Calculated results with some random noise added

| crystal | symmetry | system | method | binding energy (positive if they attract) (S_C(+2) + Si_C(0) → S_C–Si_C(+2)) [eV] |
|---|---|---|---|---|
| 4H-SiC | P63mc | complex of S replacing a C atom and Si in place of one C atom | approximate HSE06 | 0.12 |